Machine-learning estimates, not calculations

film of cubic tantalum carbide (100) on orthorhombic Pd$_3$B (110) by ML-estimated r2SCAN+rVV10 -> work of separation 2.36 J m-2